Estimates, from a fitted model

# ML-estimated volume per atom [Å³]; ML-estimated Debye temperature [K]; ML-estimated incompressibility [gigapascals]; ML-estimated thermal conductivity λ [W/(cm K)]; ML-estimated point of fusion [kelvin]
NaTa3H2S9 = 20.7 216 35 0.0132 960
Rb5Bi(PSe3)4 = 31.2 142 15 0.0056 810
Nb0.8Hf0.2Fe1.392Te3 = 23.5 192 39 0.0131 1300
LaNPt = 17.83 256 150 0.0333 1900
K20Si3Sn8Sb12 = 36.5 164 18 0.0085 890
NaZrHN2 = 12.48 431 65 0.073 1300
Sb9Fe2B8Ru18 = 13.71 353 220 0.110 1600
Dy3SiO = 20.3 313 100 0.0386 2100
Ca2Zn(BiO3)2 = 15.40 291 70 0.0138 1400
K3SrV4O12 = 16.61 322 36 0.0163 1100
Na2PSO4Cl3 = 19.02 246 17 0.0110 560
CrB0.54Co1.46 = 10.16 550 250 0.099 1700
RbMoBr3 = 32.0 125 13 0.0070 790
La13B4 = 29.8 169 37 0.092 1200
Nd2H2C = 16.02 332 79 0.0340 1500
Cr2Zn3O9 = 13.43 361 54 0.0274 1100